Compound, Theory, Remark, Work of separation [J/m²]
film of AgInTe2(110) on NaCl(100), ML-r²SCAN+rVV10, this method failed a lab check, 0.2
film of Y3Ge5(010) on KHgF3(100), ML-r²SCAN+rVV10, this method failed a lab check, 3.6
film of PbO(100) on LiI(100), ML-r²SCAN+rVV10, this method failed a lab check, 0.2
film of Nb5Si3(110) on KAuO2(011), ML-r²SCAN+rVV10, this method failed a lab check, 4.3
film of VIr3(111) on Sm2O2S(01-11), ML-r²SCAN+rVV10, this method failed a lab check, 1.7
film of Cu2O(111) on BP(110), ML-r²SCAN+rVV10, this method failed a lab check, 1.9
film of WC(10-10) on Zn2SnO4(001) [spinel (100)], ML-r²SCAN+rVV10, this method failed a lab check, 1.7
film of Ba3P2O8(0001) on Lu2O3(110), ML-r²SCAN+rVV10, this method failed a lab check, 1.1